Properties predicted by machine learning.

Compound & Space group & Theory & Remark & Result \\
\hline
amorphous HfO$_{2}$ with a NbSc overlayer, with 7 interfacial O atoms per nm² & - & ML-DFT-r2SCAN & a learned potential made the glass & work of separation W$_{sep}$ without relaxation 3.52 J m-2 \\
VPd3Cu2 & P4/mmm & ML-DFT-r2SCAN & - & elastic shear modulus 62 GPa \\